Surrogate-model predictions

Compound	Space group	Case	Functional	Remark	Result
baddeleyite-type HfO2	-	Al_{Hf}–O_{i}	surrogate HSE06	-	binding energy (positive if they attract) (Al_Hf(-1) + O_i(+1) → Al_Hf–O_i(0)) 1.2 eV
hexagonal GeO2	-	Al_{Ge}–Ca_{Ge}	surrogate HSE06	shallow levels aren't counted	transition level above valence band (0/-1) 2.05 eV
3C-SiC	F-43m	As on C's site next to Ge on Si's site	ML-predicted HSE06	-	binding energy (positive if they attract) (Fermi level at the valence band's top) -0.1 eV
rutile TiO2	P42/mnm	Te on O's site next to interstitial H	estimated HSE06	-	binding energy (positive if they attract) (Te_O(+6) + H_i(+1) → Te_O–H_i(+7)) 0.07 eV
θ-Al2O3	C2/m	Nb on Al's site next to a vacancy of Al	ML-estimated HSE06	shallow levels aren't counted	transition level above valence band (+2/+1) 0.23 eV
ordered Hf0.5Zr0.5O2	Pc	Vac_{Zr}–K_{i}, ordered alloy	ML-predicted HSE06	-	binding energy (positive if they attract) (v_Zr(-4) + K_i(+1) → v_Zr–K_i(-3)) 2.65 eV
rutile SnO2	P4_2/mnm	Al_{Sn}–Mg_{Sn}	surrogate HSE06	-	binding energy (positive if they attract) (Al_Sn(0) + Mg_Sn(0) → Al_Sn–Mg_Sn(0)) 1.01 eV
InGaZnO4	P2/m	Na_{In}–F_{i}, ordered alloy	ML-predicted HSE06	shallow levels aren't counted	transition level below conduction band (-2/-3) 0.98 eV
diamond-cubic Ge	-	P_{Ge}–S_{Ge}	ML-estimated HSE06	shallow levels aren't counted	transition level below conduction band (+1/-1) 0.01 eV
YOF	R-3m	interstitial As diffusion, rhombohedral, +3 charge state	ML-HSE06	-	migration barrier 1.7 eV
zinc-blende ZnTe	-	Al_{Zn}–Ni_{i}	estimated HSE06	shallow levels aren't counted	transition level above valence band (+2/+1) 0.13 eV
2H-WS2	-	Ga_{S}–N_{i}	ML-predicted HSE06	shallow levels aren't counted	transition level above valence band (+1/0) 0.19 eV